Calculated results with some random noise added

Mo on interstitial sites [+2] in HfO2 (P21/c) (monoclinic, unpaired electrons: 2) was studied in approximate HSE06, where its activation energy for migration (along [1 0 1]) equals 2.71 eV.